ML estimates for real and hypothetical materials.

With ML-r2SCAN, we obtain for Mg2Cd2Te3Se [C2/m] an electron band mass of 0.185 m₀.
Calculations on the (310) facet of cubic Cs12KAu4 intermetallic [Im-3] with ML-r2SCAN yield a work function φ of 1.88 eV.
Calculations on the CdSSe (Se fraction 0.0625)/AlAs interface on Ge(110) with ML-HSE06 with spin–orbit coupling (remark: this method failed a lab check) yield a ΔEv (CdS0.9375Se0.0625 relative to AlAs) of -0.87 eV.
With ML-r²SCAN+rVV10, we obtain for a-GeO2–ZnO–SiO2 (62 mol% GeO2, 26 mol% ZnO, 12 mol% SiO2) (remark: a learned potential made the glass) a density of 4.08 g/cm³.
With ML-r2SCAN, we obtain for Sc5Pb3/Si(111) an interfacial energy σ of 0.09 J/m^2.
With an ML model of a dielectric-dependent hybrid with spin–orbit coupling, we obtain for the Sr0.5Pb0.5SnO3/K0.5Na0.5Ta0.75Nb0.25O3 interface on KTaO3(001) (remark: this method failed a lab check) a ΔEc (K0.5Na0.5Ta0.75Nb0.25O3 relative to Sr0.5Pb0.5SnO3) of -0.43 eV.
Calculations on YSe/Cd2SeTe(001) with ML-r2SCAN yield an interfacial energy σ of -0.71 J/m^2.
Calculations on monolayer MoTe2 contacted by TiS2 with ML-r²SCAN+rVV10 with HSE06 band edges (remark: this method failed a lab check) yield an electron Schottky barrier of 1.42 eV.
Calculations on a-Te57Se38Sb5 with ML-r²SCAN with HSE06's shift (remark: a learned potential made the glass; this method failed a lab check) yield a predicted Tauc gap energy ET of 0.63 eV.
Calculations on a bilayer of NbFeTe4 with ML-r²SCAN+rVV10 (remark: this method failed a lab check) yield a work of adhesion of 0.365 J/m^2.
With ML-r²SCAN+rVV10, we obtain for a-SiO2–Al2O3–TiO2–WO3 (58.6 mol% SiO2, 10.5 mol% Al2O3, 18.8 mol% TiO2, 12.2 mol% WO3) (remark: a learned potential made the glass) a Young's modulus of 64 GPa.
With ML-r²SCAN with HSE06 band edges, we obtain for interstitial Be in Rb2Na4Be2O5 [P42/mnm] (remark: further charges may be stable) a charge-state transition level (+/0) referenced to the VBM of 3.86 eV.
Calculations on the La2Si2O7(011) [P21/c]/Cu2HgGeS4(110) [I-42m] interface with ML-r²SCAN+rVV10 (remark: this method failed a lab check) yield an interfacial work of separation of 0.75 J/m^2.
With ML-r2SCAN, we obtain for rhombohedral ThRuH6 (thorium ruthenium hydride) [R-3m] (at 300 K) a lattice contribution to thermal conductivity in the isotopically pure limit of 9.6 W m⁻¹ K⁻¹.
Calculations on orthorhombic Li2MoNa3O10ReSn [Pmna] with ML-HSE06 yield a predicted energy band gap of 1.83 eV.
With ML-r²SCAN+U and HSE06, we obtain for tetragonal O13P4Pb3 [P42nm] an ε(0) of 15.0.
Calculations on rhombohedral PbCN2 (lead carbodiimide) [R-3m] with ML-r²SCAN+rVV10 yield a bulk modulus of 66 GPa.
With ML-r2SCAN, we obtain for Nb4Tl3O2 [Cm] a predicted energy band gap of 0.00 eV.
Calculations on C32H32N2O4S4 [P-1] with ML-r²SCAN+rVV10 yield an electron band mass of 5.2 m₀.
Calculations on YAlO3(001) covered by Rh(111) with ML-r²SCAN+rVV10 (remark: this method failed a lab check) yield an interfacial work of separation of 1.66 J/m^2.
Calculations on amorphous Si55Y31Sr14 oxynitride with 21% N with ML-r2SCAN (remark: a learned potential made the glass) yield a form. energy of -2.85 eV atom⁻¹.
Calculations on trigonal Rb3RuO5 (rubidium ruthenium oxide) [P3121] with ML-r2SCAN yield an electron band mass of 16.8 m₀.
Calculations on CoPt(001) [P4/mmm] on ZnCl2(010) [Pna21] with ML-r²SCAN+rVV10 with HSE06 band edges (remark: this method failed a lab check) yield an electron Schottky barrier of 1.92 eV.
With ML-r2SCAN, we obtain for monoclinic GeNaS4Y [P21] a bulk modulus of 29.6 GPa.
Calculations on monoclinic Ag2LiP3S9 [C2/m] with ML-r²SCAN and r²SCAN+rVV10 yield an ε(0) of 8.6.
With ML-r2SCAN, we obtain for a-In2O3–Al2O3–SiO2 (52.2 mol% In2O3, 24.8 mol% Al2O3, 23 mol% SiO2) (remark: a learned potential made the glass) a static dielectric constant of 12.2.
With ML-r²SCAN with HSE06 band edges, we obtain for N_O in orthorhombic Ti3Sn7O20 (titanium tin oxide) [Cmmm] (in the growth that favours it most) (remark: further charges may be stable) a formation energy with the Fermi level at midgap of 2.80 eV.
With ML-r²SCAN+rVV10, we obtain for amorphous Si70Mg30 oxynitride with 25% N (remark: a learned potential made the glass) a density of 2.73 g/cm³.
With ML-r²SCAN+rVV10, we obtain for monoclinic Rb3Ga2P3 (rubidium gallium phosphide) [P21/m] a mh* of 1.35 m₀.
Calculations on hexagonal Co2Fe2GeSi3 [P63/mmc] with ML-r2SCAN yield a bulk modulus of 189 GPa.
Calculations on Cs2TeCl6(110) [Fm-3m] covered by GeTe(111) [Fm-3m] with ML-r²SCAN+rVV10 with HSE06 band edges yield a ΔEv (GeTe relative to Cs2TeCl6) of 2.73 eV.
With ML-r²SCAN with HSE06 band edges, we obtain for Hf_Y in monoclinic Y2ZrO5 (yttrium zirconium oxide) [P21/c] (in the growth that favours it most) (remark: further charges may be stable) a formation energy with the Fermi level at midgap of -1.30 eV.